Estimated by a model fitted to DFT

{"formula": "cubic LaPd₃(111) on top of antifluorite K₂Te(111)", "xc": "surrogate r²SCAN+rVV10", "remark": "this method failed a lab check: work of separation", "ideal work of separation [J/m²]": 0.86}
{"formula": "hexagonal Ti(0001) on top of rhombohedral Sr₃P₂O₈(011̄5)", "xc": "surrogate r²SCAN+rVV10", "remark": "this method failed a lab check: work of separation", "ideal work of separation [J/m²]": 1.59}
{"formula": "cubic Rb₂PtCl₆(100) on top of tetragonal Ag₂BaGeS₄(001)", "xc": "surrogate r²SCAN+rVV10", "ideal work of separation [J/m²]": 0.23}
{"formula": "rutile-type TiO₂(101)/Ga(010) interface", "xc": "surrogate r²SCAN+rVV10", "remark": "this method failed a lab check: a work of adhesion's change between two substrates", "ideal work of separation [J/m²]": 0.9}